Read every value below as a machine-learned estimate of what the stated method would give, not as a calculation or measurement. Some random noise has been added.

The ML-predicted DFT-HSE06 value of the association energy (energy released on pairing, with all species neutral) for one boron atom in place of a host W atom and a vacant Se site on neighbouring sites in monolayer WSe2 is about 1.21 eV.
The entry for Ru (0001) in contact with Ni2B (101) across an interface containing carbon impurities at 8.6e14 cm⁻² (remark: not checked against measurements) records the ML-predicted DFT-r2SCAN relaxed separation work as 3.6 J m-2.
Using ML-predicted DFT-r2SCAN, we find that the relaxed separation energy per unit area for the Al (001)/TaSi2 (11-21) boundary decorated with 8.7e14 atoms/cm² of phosphorus (remark: not checked against measurements) is 1.3 J m-2.
For reference, the ML-predicted DFT-HSE06 binding energy E<sub>b</sub> (energy released on pairing) for neutral pair from neutral constituents for the Zn-Ru pair (Zn<sub>Si</sub>–Ru<sub>i</sub>) in sinoite (Si<sub>2</sub>N<sub>2</sub>O) is about 5.66 eV.
For the Li (110)/Mo2C (111) stack with carbon at a coverage of 3/4 ML between the layers (remark: this method has passed no lab check, and failed one on pairs that react), we find the ML-predicted r2SCAN+rVV10 work of separation (relaxed, with the impurity staying on whichever surface gives the lower energy) to be about 2.5 J m-2.
Within ML-predicted DFT-HSE06, the association energy (> 0 is attractive) for neutral defects for the complex formed by a vanadium interstitial defect and a substitutional Li dopant in silicon (Si) comes to about 2.6 eV.
The E$_{bind}$ for neutral defects (positive means attraction) for the Zr$_{\mathrm{Ge}}$-Ga$_{\mathrm{Ge}}$ complex in zinc-blende SiGe (F-43m, cubic, an ordered alloy), according to ML-predicted DFT-HSE06, is about 0.5 eV.
The ML-predicted r2SCAN+rVV10 work of separation for the Sb (0001)-on-Ta2O5 (100) interface carrying carbon at an areal density of 4.7 nm^-2 (remark: this method failed a lab check: a work of adhesion's change between two substrates) is 0.4 J m-2.
For the capture energy (drop in energy on adding one neutral interstitial to the neutral cluster) for copper at an interstitial site bound to a single InV defect in Si, the ML-predicted DFT-HSE06 value is 2.72 eV.
The short answer is that the ML-predicted DFT-r2SCAN interface segregation energy (lowest-energy interface site minus semiconductor bulk site) for an interface between Zr5Si3 (Mn5Si3 type) and Si (111) containing substitutional tin on the Si site (remark: an idealized interface) is -0.1 eV.
In ML-predicted DFT-HSE06, the interstitial binding energy (relative to the existing neutral cluster and a distant neutral interstitial, positive if bound) associated with interstitial fluorine held at the dopant-decorated vacancy N3V in α-germanium is 2.2 eV.
With the ML-predicted r2SCAN+rVV10 functional, the relaxed work of separation for the Mo (110)/Ru-ended RuSi (111) interface with 5.1 chromium atoms per square nanometre (remark: this method has passed no lab check, and failed one on pairs that react) works out to about 5.0 J m-2.
